Estimates, from a fitted model

Columns: ML-estimated band-gap energy [eV]; ML-estimated shear modulus μ [GPa]
Pnma EuLa2O3.6S0.4 1.91 45.9
In1.96Mn0.04O3 3.14 64
PrZn2VO6 2.76 43.4
Rb4MnTeCl12 2.43 7.3
ZnFe0.1Cu0.9TeF 1.46 18.1
Zn2.7Ni0.3V2O8 2.55 43.1
Co0.9Cu0.1O 2.31 62
Lu0.4Gd0.6VO4 3.63 49.6
K4Mn0.2Ba0.8As2S8 2.22 9.6
Bi2SbO2 0.84 25.8
K3Nb3Pr2O12 3.92 44.5
AgScTe2 0.79 20.5
Nb2Ca4O9 4.19 67
Zn0.05Mn0.95O 3.81 57
In2Na2GeO6 3.69 34.7
Ag0.92Cd0.207Zn1.863S4 2.08 21.7